ML estimates for real and hypothetical materials (not simulated directly).

Cl₅Fr₂P (space group I4mm, No. 107), at 300 kelvin by ML-r2SCAN+rVV10 -> median v_g of heat-carrying phonons 1.34 km s⁻¹
CoO₄V (space group Pnma, No. 62) by ML-r2SCAN+U -> phonon zero-point energy E_ZP 82 meV atom⁻¹
melt-quenched amorphous Ge–Te–Se–S (5 at.% Ge, 11 at.% Te, 5 at.% Se and 79 at.% S) by ML-r2SCAN+rVV10 (remark: a learned potential made the glass) -> ⟨CN⟩ 2.1
BaLa₂Si₁₂Sr₃ (space group P6/mmm, No. 191) by ML-r2SCAN -> bulk modulus (K) 61 GPa
Ba2NiAu (space group P4/m) by ML-r2SCAN -> cohesive energy with SOC 3.35 eV atom⁻¹
RhSnV₆ (space group Pm3̄, No. 200) by ML-r2SCAN -> transverse acoustic velocity 3.36 km s⁻¹
O₆PtTaY (space group P4₂nm, No. 102) by ML-r2SCAN shifted to the HSE06 gap -> V-number 19.4
AlPrY (space group P6̄2m, No. 189) by ML-r2SCAN -> mean atomic volume 29.0 Å^3/atom